## Y8ThC2N4F6 [No. 8]
ML-HSE06 results
predicted band gap: 0.00 eV

## Y2Ir12GeRuO24 [No. 148]
ML-HSE06 results
predicted band gap: 1.98 eV

## AlMoCoO6 [No. 163]
ML-HSE06 results
predicted band gap: 2.60 eV

## Ba4SeS3 [No. 65]
ML-HSE06 results
predicted band gap: 2.98 eV

## TlGaAl2S5 [No. 33]
ML-HSE06 results
predicted band gap: 3.80 eV

## Rb8Cu3PdBr25Cl2 [No. 8]
ML-HSE06 results
predicted band gap: 0.96 eV

## YCu2As2O4Se2 [No. 12]
ML-HSE06 results
predicted band gap: 0.00 eV

## CsK(N3)2 [No. 97]
ML-HSE06 results
predicted band gap: 5.43 eV

## Fe7Pd5 [No. 12]
ML-HSE06 results
predicted band gap: 0.00 eV

## Mg5Zn10Se9S6 [No. 36]
ML-HSE06+D3 results
predicted band gap: 3.08 eV

## Cd4SnSe6 [No. 21]
ML-HSE06 results
predicted band gap: 1.51 eV

## YSiB2O5N [No. 14]
ML-DD-r2SCANH with spin-orbit coupling results
predicted band gap: 7.92 eV